Approximate values from a learned model for possibly hypothetical materials (not calculations).

Ti2WO4(AsO4)2 [Pbcn] was studied in ML-r2SCAN + SOC, where its spin-splitting parameter α of the valence band equals 0.0000 eV Å.
Ba3H9C9NCl4O2 [R-3m] was studied in ML-r2SCAN + SOC, where its spin-splitting parameter α of the valence band equals 0.0000 eV Å.
C14H13N3O3S [P21] was studied in ML-r2SCAN + SOC, where its spin-splitting parameter α of the valence band equals 0.0160 eV Å.
Zr₆Mo₁₂O₄₇Te [#8] was studied in ML-r2SCAN + SOC, where its spin-splitting parameter α of the valence band equals 0.0684 eV Å.
C₂₈H₂₄Ca₂I₆O₁₂ [#2] was studied in ML-r2SCAN + SOC, where its spin-splitting parameter α of the valence band equals 0.0000 eV Å.
Within ML-r2SCAN + SOC, GeSe [Pnma] is found to have a spin-splitting parameter α of the valence band of 0.0000 eV Å.
Within ML-r2SCAN + SOC, Sr₁₀N₅ClF₄ [#166] is found to have a spin-splitting parameter α of the valence band of 0.0000 eV Å.
Ra₃SrN₂F₂ [#8] was studied in ML-r2SCAN + SOC, where its spin-splitting parameter α of the valence band equals 0.2138 eV Å.
Within ML-r2SCAN + SOC, C₃I₂Cl₅OF₃ [#14] is found to have a spin-splitting parameter α of the valence band of 0.0000 eV Å.
Y₃CdInS₃O₄ [#74] was studied in ML-r2SCAN + SOC, where its spin-splitting parameter α of the valence band equals 0.0000 eV Å.
Within ML-r2SCAN + SOC, Ge₁₄H₁₄N₁₂O₆Ca [#2] is found to have a spin-splitting parameter α of the valence band of 0.0000 eV Å.
Within ML-r2SCAN + SOC, Cd(OH)F [P63mc] is found to have a spin-splitting parameter α of the valence band of 0.0924 eV Å.
CsH₂I [#63] was studied in ML-r2SCAN + SOC, where its spin-splitting parameter α of the valence band equals 0.0000 eV Å.
Within ML-r2SCAN + SOC, Hg₃Zn₅Se₈ [#81] is found to have a spin-splitting parameter α of the valence band of 0.1059 eV Å.
Within ML-r2SCAN + SOC, Na₃Zr₂ZnCd₃O₁₂ [#2] is found to have a spin-splitting parameter α of the valence band of 0.0000 eV Å.
Cs₃TlAu₆S₅ [#12] was studied in ML-r2SCAN + SOC, where its spin-splitting parameter α of the valence band equals 0.0000 eV Å.